Estimates, from a fitted model

Columns: ML-estimated bulk modulus [GPa]; ML-estimated enthalpy of formation ΔH_f [eV/atom]; ML-estimated average atomic volume [Å³]; ML-estimated tensile modulus [GPa]
K2CuNb2O7 | 69 -2.44 14.83 84
Sr0.2Ba0.8Hg3S4 | 42.3 -0.77 25.7 45.8
Ba3MoNb0.97As0.03O8.5 | 67 -2.95 15.39 100
SrCo2 | 74 0.11 18.01 67
C2Ga2GeO8 | 52 -1.76 13.33 66
Yb4CeAs12 | 71 -0.88 21.6 99
K3CaAs2HO8 | 43.7 -2.09 15.00 61
SbS | 26.8 -0.27 25.5 37.5